Formula	Space group	Case	Method	Phonon frequency below which 50% of the heat is carried [1/cm]
Na3Fe(BO3)2	P21/c	at 300 K	ML-r²SCAN+U	58.7
lithium rhenium bromide (Li2ReBr6)	P-31m	for T = 300 K	ML-r²SCAN+rVV10	31.8
potassium calcium telluride (K2Ca3Te4)	Ibam	for T = 300 K	ML-r²SCAN+rVV10	29.1
radium magnesium selenide (RaMg2Se3)	Immm	for T = 300 K	ML-r²SCAN+rVV10	47.4
K2Si2O5 (dipotassium disilicate)	Pbcn	for T = 300 K	ML-r2SCAN	92
C13H11NO3S	P-1	for T = 300 K	ML-r2SCAN	47.0
Ca4ZnO5	C2/m	at 300 K	ML-r2SCAN	89.4
CaHBr (calcium hydride bromide)	P3m1	for T = 300 K	ML-r²SCAN+rVV10	69.3
SrV2O2F8	C2/m	for T = 300 K	ML-r²SCAN+rVV10	55.1
silver nickel fluoride (AgNiF4)	C2/m	for T = 300 K	ML-r2SCAN	62.6
Cu4MnSi2Se7	Aem2	for T = 300 K	ML-r2SCAN	28.7
Ag2CaSnTe3S	Cm	at 300 K	ML-r²SCAN+rVV10	21.9
Ca3GeO5	R3m	for T = 300 K	ML-r2SCAN	67.3
HoCuS2	Pnma	at 300 K	ML-r2SCAN	35.7
ScFe6BO12	Pnna	for T = 300 K	ML-r²SCAN+U	71.4
lithium copper gallium sulfide (LiCuGa2S4)	I-42m	for T = 300 K	ML-r2SCAN	45.7